Approximate values from a learned model for real and hypothetical materials (not calculations).

formula  space group  functional  result
RbReO4  Pnma  ML-DFT-r2SCAN  ε_∞ (r2SCAN) 2.55
MnAuGaS₃  R3m  ML-HSEsol  ion-clamped dielectric constant 6.93
BaRe2O8·H2O  P-1  ML-r2SCAN and HSE06  ion-clamped dielectric constant 2.81
CrP₄O₁₂  P2₁  ML-DFT-HSE06  ion-clamped dielectric constant 3.28
KTaSiO₅  C2/c  ML-DFT-r2SCAN  ion-clamped dielectric constant 3.47
RbK₂SbCl₆  R3  ML-DFT-HSE06  ion-clamped dielectric constant 2.70
CdNbSbO₆  P-31c  ML-DFT-HSE06  ion-clamped dielectric constant 4.16
In₆Si₂O₇  P-3  ML-r2SCANh  ion-clamped dielectric constant 6.67